Surrogate-model predictions

estimated r²SCAN+rVV10 run on VH₂(110) (Fm3̄m) deposited on Nb₃Sn(100) (Pm3̄n) finished: interface separation energy = 3.35 J/m^2
estimated r²SCAN+rVV10 run on P63/mmc BN(0001) on P42/mnm CoF2(100) finished: interface separation energy = 0.32 J/m^2
estimated r²SCAN+rVV10 run on Mo₃Al₂C(100) (P4₁32) deposited on InTe(100) (Fm3̄m) finished: interface separation energy = 1.81 J/m^2
estimated r²SCAN+rVV10 run on NbB₂(101̄1) (P6/mmm) deposited on SmRh(110) (Pm3̄m) finished: interface separation energy = 3.02 J/m^2
estimated r²SCAN+rVV10 run on WSi₂(110) (I4/mmm) deposited on Si(110) (Fd3̄m) (remark: this method failed a lab check: work of separation) finished: interface separation energy = 2.78 J/m^2
estimated r²SCAN+rVV10 run on ZrB₂(101̄1) (P6/mmm) deposited on VP(101̄0) (P6₃/mmc) finished: interface separation energy = 2.77 J/m^2
estimated r²SCAN+rVV10 run on PdSi(011) (Pnma) deposited on Nd₂O₃(011̄1) (P3̄m1) (remark: this method failed a lab check: work of separation) finished: interface separation energy = 1.42 J/m^2
estimated r²SCAN+rVV10 run on Ta₆S(101̄) (C2/c) deposited on Fe₂O₃(011̄2) (R3̄c) (remark: this method failed a lab check: work of separation) finished: interface separation energy = 2.96 J/m^2